Estimates, from a fitted model

Columns: ML-estimated static dielectric constant; ML-estimated highest phonon frequency [cm-1]; ML-estimated Debye temperature [K]; ML-estimated bulk modulus [GPa]; ML-estimated formation enthalpy per atom [eV/atom]
CoSnO3 = 11.7 667 471 178 -1.7
CoReTeO6 = 11.7 963 295 60 -1.4
La3Ga5O12 = 15.3 769 452 138 -2.9
Pb0.53Cd0.47F2 = 17.9 350 249 72 -2.4
Mn2.98Fe0.02O4 = 12.5 649 488 161 -2.0
V2SO8 = 12.9 1251 430 46.1 -2.0
TiCoSb2O6 = 23.0 758 345 72 -2.0
Na3B6BrO10 = 5.8 1454 514 60 -2.6
Ba1.4Sr0.6NbInMo0.02O6.06 = 31.3 807 446 145 -2.9
PbSn0.3Ti0.7O3 = 408 773 304 88 -2.2
Ba2Pr0.0018Gd0.0162DyNbO6.04 (I4/m) = 39.7 789 415 145 -3.4
Sr2CuTe0.89W0.11O6 (I4/m) = 14.8 768 392 129 -2.2
ErRhO3 = 14.4 648 419 202 -2.5
BaTi(AsO4)2 (C2/m) = 16.4 975 386 56 -2.3
Fe2MgMoO6 = 16.0 765 450 130 -2.1
CsCrP2O7 = 6.8 1206 414 55 -2.5
CaAg2GeSe4 = 13.8 291 172 41.1 -0.72
Na3La2Cu5As3O17 = 11.0 904 396 80 -1.8
TbHCrO5 = 10.4 1821 373 76 -2.3
Ge3(YO3)4 = 10.0 847 457 125 -3.1
Sc0.16Al0.84As = 11.7 398 342 70 -0.67
Ba2GeO4 = 14.3 765 315 74 -2.8
BaMg2As2 (P-3m1) = 13.7 272 317 44.8 -1.1
CaMgCrGeO7 = 8.6 989 457 77 -2.4
Cs0.94Rb0.06TlV2O6 = 14.1 980 223 31.0 -2.2
Al(BO2)3 = 6.0 1450 842 115 -2.9
Cu2FeO7Si2 = 8.3 1016 492 118 -2.1
Mg0.91Zn0.09O = 10.8 584 858 161 -3.0
EuFeGeSe5 = 15.5 296 200 39.6 -0.9
K5C6O11N3H8S2 = 5.5 2780 288 21.2 -1.1
EuSc2ClO4 (P4/mmm) = 14.5 684 396 99 -3.6
Ce4Ta3Y11O30 = 20.5 755 445 147 -3.8